Predictions of a model fitted to DFT for possibly hypothetical materials

compound, symmetry, theory, direct absorption onset at α = 1 μm⁻¹ [eV]
trigonal CaTiTeO6, P-31c, ML-r²SCAN+U shifted to the HSE06 gap, 4.69
orthorhombic Cs2PtBr3F, Amm2, ML-r²SCAN+rVV10 shifted to the HSE06 gap, 4.26
orthorhombic LaLiS3, Pnma, ML-r²SCAN+U shifted to the HSE06 gap, 2.61
orthorhombic FrAlH2, Cmcm, ML-r²SCAN shifted to the HSE06 gap, 1.38
K6Se2ClF, R3, ML-r²SCAN+rVV10 shifted to the HSE06 gap, 3.22
SnSi3, C2, ML-r²SCAN shifted to the HSE06 gap, 1.71
rhombohedral AlNb3(AsO4)6, R3, ML-r²SCAN+U shifted to the HSE06 gap, 4.98
tetragonal TlH4F5, I4_1/a, ML-r²SCAN shifted to the HSE06 gap, 7.09
monoclinic Ag2CO3, -, ML-r²SCAN shifted to the HSE06 gap, 3.24
BaNbFe2F13, P21, ML-r²SCAN+U shifted to the HSE06 gap, 5.46
rhombohedral CaNi4O8, R-3m, ML-r²SCAN+U shifted to the HSE06 gap, 2.20
monoclinic Na2GeS2F2, C2/m, ML-r²SCAN shifted to the HSE06 gap, 4.28